| Compound | Space group | Method | Result |
|---|---|---|---|
| Fe₃WO₄F₇ | C2/m | ML-r²SCAN+rVV10 | hole mass 2.94 m_e |
| Na3MgHN2O8 | P-1 | ML-r²SCAN | hole mass 10.1 m_e |
| S10H12Br4N2Pb | P21/c | ML-r²SCAN+rVV10 | hole mass 2.39 m_e |
| Li₃GeTeSe₂ | P2₁/c | ML-r²SCAN | hole mass 1.02 m_e |
| Sr₄ZnO₅ | C2/m | ML-r²SCAN, averaged at 300 K, over all directions | mean hole mass 3.02 mₑ |
| CaGe₂O₅ | C2/c | ML-r²SCAN+U | hole mass 3.5 m_e |
| Y₆O₈(O₂) | C2/m | ML-r²SCAN | hole mass 3.11 m_e |
| CaH₂₀C₁₁O₁₁ | I4̄ | ML-r²SCAN | hole mass 9.3 m_e |
| Cs2KLuAs2 | Ibam | ML-r²SCAN+rVV10 | hole mass 0.98 m_e |
| FrAgTcF₆ | P3̄1c | ML-r²SCAN | hole mass 29.7 m_e |
| Tl₂MgSnTe₄ | I4̄2m | ML-r²SCAN+rVV10 | hole mass 0.49 m_e |
| TlAgMgHgS₄ | I4̄ | ML-r²SCAN | hole mass 1.08 m_e |
| Zn₂Al₄Si₅O₁₈ | P1 | ML-r²SCAN | hole mass 10.1 m_e |
| Na₂Nb₄O₁₁ | C2/m | ML-r²SCAN+rVV10 | hole mass 4.5 m_e |
| C₂H₈SbWO₃ | P2₁ | ML-r²SCAN+rVV10 | hole mass 5.2 m_e |
| CeCrInO₅ | C2/c | ML-r²SCAN+U | hole mass 4.0 m_e |
| ThPF | P2₁/m | ML-HSE06 with spin-orbit coupling where it matters, averaged at 300 K, over all directions | mean hole mass in HSE06 0.53 mₑ |
| Sb(SO₄)(OH)·H₂O | P2₁/c | ML-r²SCAN+rVV10 | hole mass 3.2 m_e |
| BaInAlTe4 | C2/m | ML-r²SCAN+rVV10 | hole mass 0.72 m_e |
| RbLiMnSe₂ | I4̄m2 | ML-r²SCAN+rVV10 | hole mass 1.67 m_e |
| Fe₁₀H₁₀F₆O | P1̄ | ML-r²SCAN+rVV10 | hole mass 24.0 m_e |
| CuScOS | R3̄m | ML-r²SCAN | hole mass 1.29 m_e |
| Cs₃RbAg₂As₂ | Pm | ML-r²SCAN+rVV10 | hole mass 2.86 m_e |
| CeAg3Cl7 | Cm | ML-r²SCAN+rVV10 | hole mass 3.6 m_e |